Machine-learning estimates, not calculations

crystal; method; remark; work per unit area to separate the interface into two free surfaces [J/m²]
P63/mmc Nb2GaC(0001) on P6/mmm LaCu2(10-11); surrogate r2SCAN+rVV10; -; 3.18
B2 HoHg (111)/orthorhombic PtGeSe (010) interface; surrogate r2SCAN+rVV10; this method failed a lab check: work of separation; 2.48
hexagonal Co (0001)/orthorhombic BiTaO4 (010) interface; surrogate r2SCAN+rVV10; this method failed a lab check: work of separation; 0.55
post-perovskite CaPtO3 (110)/orthorhombic perovskite NdGaO3 (100) interface; surrogate r2SCAN+rVV10; -; 3.15
tetragonal Ga2Te5 (121)/tetragonal SrS2 (001) interface; surrogate r2SCAN+rVV10; -; 0.51
cubic ScAl3 (100)/tetragonal TaAs (001) interface; surrogate r2SCAN+rVV10; -; 3.75
rhombohedral CrBr3 (0001)/cubic HfO2 (111) interface; surrogate r2SCAN+rVV10; -; 0.34
cubic Co2MnGa (111)/orthorhombic NiGe (101) interface; surrogate r2SCAN+rVV10; -; 3.99
hexagonal PdTe (0001)/tetragonal BaS3 (001) interface; surrogate r2SCAN+rVV10; this method failed a lab check: work of separation; 0.93
hexagonal GaN (10-10)/orthorhombic CaSO4 (001) interface; surrogate r2SCAN+rVV10; -; 0.51
Fd-3m NdMg2(100) on P21/m ZrTe3(001); surrogate r2SCAN+rVV10; -; 1.59
face-centered cubic Ac (110)/cubic RuSi (110) interface; surrogate r2SCAN+rVV10; this method failed a lab check: work of separation; 2.9